Surrogate-model predictions

1. Rh(111) on Al-ended Nb2AlC(0001) (211 MAX structure): ML-r2SCAN+rVV10 (remark: this method has passed no lab check, and failed one on pairs that react) separation work 5.19 J/m²
2. F-43m ScPtSb(100) on P63/mmc MoS2(0001): ML-r2SCAN+rVV10 ideal work of separation (W_sep) 0.58 J/m²
3. hexagonal BaAg5 (0001)/orthorhombic Ag2SeO4 (001) interface: ML-r2SCAN+rVV10 (remark: this method failed a lab check: work of separation) ideal work of separation (W_sep) 1.52 J/m²
4. Pd (111) in contact with β-NaFeO2-type MgSiN2 (100): ML-r2SCAN+rVV10 (remark: this method failed its lab check) separation work 2.3 J/m²
5. La (111) in contact with HfO2 (001) (tetragonal zirconia type): ML-r2SCAN+rVV10 (remark: this method failed a lab check: a work of adhesion's change between two substrates) separation work 1.83 J/m²
6. hexagonal Hf3Al3C5 (0001)/orthorhombic Si2N2O (010) interface: ML-r2SCAN+rVV10 (remark: this method failed a lab check: work of separation) ideal work of separation (W_sep) 2.72 J/m²
7. fcc Cu (111)/orthorhombic Ba5Sb4 (100) interface: ML-r2SCAN+rVV10 (remark: this method failed a lab check: work of separation) ideal work of separation (W_sep) 1.65 J/m²
8. fcc Cu (111)/cubic Mo3Ge (111) interface: ML-r2SCAN+rVV10 ideal work of separation (W_sep) 3.36 J/m²
9. TiAl3-type NbGa3 (001)/body-centered cubic Na (100) interface: ML-r2SCAN+rVV10 ideal work of separation (W_sep) 1.07 J/m²
10. body-centered cubic Li (110)/β-Mn-type Mo3Al2C (110) interface: ML-r2SCAN+rVV10 ideal work of separation (W_sep) 2.52 J/m²
11. Fm-3m TaC(100) on P6/mmm LaCu2(10-11): ML-r2SCAN+rVV10 ideal work of separation (W_sep) 2.1 J/m²
12. tetragonal Ti2N (111)/cubic NaBr (110) interface: ML-r2SCAN+rVV10 (remark: this method failed a lab check: work of separation) ideal work of separation (W_sep) 0.72 J/m²